A machine-learned model estimated all of the following values to approximate the stated functional; they are not calculations or measurements. Some random noise has been added.

The E_bind (neutral pair from neutral constituents, positive means attraction) obtained with ML-estimated HSE06 for the Ca_Ge–Hf_Si pair in zinc blende SiGe (chemically ordered alloy) is 2.78 eV.
The table lists the ML-estimated HSE06 complex binding energy for neutral pair from neutral constituents (isolated defects minus complex) for Be incorporated on the Ge sublattice paired with Ru incorporated on the Si sublattice in zinc blende SiGe (ordered alloy structure) as 0.5 eV.
The ML-estimated HSE06 result for the E_bind for neutral defects (> 0 is attractive) of the (Al_i–Pt_i) defect complex in diamond-cubic germanium (Fd-3m) is 1.2 eV.
ML-estimated HSE06 predicts the binding energy (positive if they attract) (between neutral defects) for the Ta(i)-Cr(Si) associate in diamond cubic Si to be 2.6 eV.
The interstitial trapping energy obtained with ML-estimated HSE06 for the copper interstitial trapped by the vacancy-centred B2V cluster in α-germanium (remark: all defects neutral) is 3.2 eV.
The ML-estimated HSE06 result for the association energy (neutral defects, positive = bound) of a Hf interstitial adjacent to a Ru-for-Si substitution (Hf_i–Ru_Si) in zinc-blende Si0.5Ge0.5 (ordered arrangement of the alloy atoms) is 2.0 eV.
ML-estimated HSE06 predicts the interstitial trapping energy for a single boron interstitial attached to a vacancy whose nearest neighbours include three B in diamond-cubic Ge (Fd-3m) (remark: all defects neutral) to be about 4.6 eV.
